At the ML-r²SCAN with HSE06 band edges level, Co on Nb's site in Cu3NbSe2S2 in Cmm2 (remark: further charges may be stable) shows a trap level Et − Ev (0/−) of 1.0 eV. At the ML-r²SCAN+rVV10 level, trigonal Mg2Sc9Si3Sn6Te14 in P-3m1, trigonal shows a formation enthalpy of -1.0 eV/atom. According to ML-r2SCAN, tetragonal ordered W0.5Mo0.5Ni7 in P4/mmm, tetragonal has an intraband plasma frequency of 2.6 eV. At the ML-r²SCAN+rVV10 with HSE06 band edges level, a film of cubic TaC(100) on antifluorite Na2O(111) (remark: this method failed a lab check) shows a barrier height ΦBn of 2.0 eV. According to ML-r²SCAN and r²SCAN+rVV10, rhombohedral As2Te3 in R3m, rhombohedral has an optical permittivity ε_opt of 32. According to ML-r²SCAN+rVV10 with HSE06 band edges, a vanadium-for-Ge substitution in orthorhombic SnCa2GeTe4 in Cmmm, orthorhombic (defect formation energy minimized over growth conditions) (remark: further charges may be stable) has an E_form (EF at midgap) of 0.2 eV. According to ML-r2SCAN, the amorphous HfSiO4/crystalline W3Sc interface (remark: a learned potential made the glass; this method failed a lab check) has an effective work function (EWF) of 4.0 eV. At the ML model of the study of adsorption in HSE06 (starting from r²SCAN's structures) level, the (001) surface of HfZr3Cu2 in P4/mmm shows an energy of hydrogen adsorption with the Heyd–Scuseria–Ernzerhof (HSE06) functional of -0.9 eV. According to ML-r²SCAN+rVV10, a-W0.62B0.38O1.37N0.71 (remark: a learned potential made the glass) has a formation energy of -1.7 eV/atom. According to ML-r²SCAN+U, monoclinic BiSb7O19 in Pc, monoclinic has an estimated band gap Eg of 2.0 eV. According to ML-r2SCAN, monoclinic PaGeO4F in C2/m, monoclinic has an effective mass of electrons of 32 m_0. According to ML-r2SCAN, In2SeF4 in P4/mmm has an ε(0) of 11.